Task: estimate the ML-r²SCAN+rVV10 result for amorphous Ti55Nb33Al12 oxide (remark: a learned potential made the glass).
Answer: formation energy -3.1 eV/atom

Task: estimate the ML-r2SCAN result for amorphous Sb62Al36La2 oxide (remark: a learned potential made the glass).
Answer: formation energy -2.3 eV/atom

Task: estimate the ML-HSE06 with spin-orbit coupling where it matters, averaged at 300 K, over all directions result for SrCa2Te3 [P21/c] (carriers: holes).
Answer: mean hole mass in HSE06 0.6 mₑ

Q: What does ML-HSE06 + spin-orbit coupling give for the InxGa1−xP (x = 0.5)/GaAs1−xPx (x = 0.1875) heterojunction on a (001) AlAs0.9375Sb0.0625 substrate (remark: this method failed a lab check)?
A: The electron barrier from the first layer into the second is -0.1 eV.

Task: estimate the ML-r2SCAN result for Al2MgAg(10-17) [R-3m].
Answer: surface energy 0.8 J/m²

Task: estimate the ML-r²SCAN+rVV10 with HSE06 band edges result for a Rh(100) contact to ML phosphorene (remark: this method failed a lab check).
Answer: electron barrier 0.4 eV

Q: What does ML-r2SCAN give for Pd2Mo3Cu4Zn15Ti6 [P-6m2]?
A: The plasma frequency is 2.4 eV.

Task: estimate the ML-r²SCAN+rVV10 with HSE06 band edges result for O at the Sb position in MnSb4Se7 [Cm] (remark: further charges may be stable).
Answer: transition level above valence band (+1/0) 0.2 eV